ML estimates for materials that may not exist.

crystal, symmetry, theory, compression modulus [GPa]
Ba7SrSn12O32, "Cm, monoclinic", ML-r2SCAN, 102
Sn2Ti3GeO12, P-1, ML-r2SCAN, 211
CuMnCl4, "I-4, tetragonal", ML-r2SCAN, 12.5
Pd2AuPb, "P4/mmm, tetragonal", ML-r2SCAN, 129
TaGa4Mo7O18, "Pccn, orthorhombic", ML-r2SCAN+U, 169
TaTi2NbC3, "Fm-3m, cubic", ML-r2SCAN, 249
BaNiGa4, "Pmma, orthorhombic", ML-r2SCAN, 57
V3Fe5Si2O16, Pbcn, ML-r2SCAN+U, 167